These calculated values have been blurred a little, so none is exact

Crystal, Symmetry, Case, Theory, Remark, Result
monoclinic ZrO2, -, Ca on the Zr sublattice and Ti substituting for Zr side by side, approximate HSE06, -, "-2/-3 level, VBM-referenced 4.05 eV"
monoclinic HfO2, -, nearest-neighbor pair of S on the O site and a F atom occupying an O site, approximate HSE06, F_O–S_O(+5) may not be converged; a level of F_O–S_O may be missing, +5/+3 ionization level above the VBM 1.1 eV
zinc-blende SiGe, F-43m, "Si vacancy next to an extra, interstitial F atom, an ordered alloy", approximate HSE06, v_Si–F_i(+1) can rearrange into a lower defect; v_Si–F_i(0) can rearrange into a lower defect, transition level above valence band (+1/0) 0.3 eV
alpha-Al2O3, -, Si_Al substitution beside La replacing an Al atom, approximate HSE06, -, thermodynamic charge transition level (+2/+1) from the valence band 0.78 eV
β-Ga2O3, -, S on O's site next to a vacancy of O, approximate HSE06, -, "+4/+2 level, VBM-referenced 0.92 eV"
wurtzite AlN, -, nearest-neighbour configuration of the Sc-on-Al substitution and Ge occupying one Al site, approximate HSE06, -, transition level above valence band (+1/-1) 4.15 eV
4H-silicon carbide, -, silicon-site scandium paired with silicon-site vanadium, approximate HSE06, -, (1+/0) defect level above the top of the valence band -0.08 eV
"crystalline InGaZnO4, with Ga and Zn ordered in rows", -, Li_Zn-Sn_In pair, approximate HSE06, -, transition level for +2/+1 relative to the VBM 0.42 eV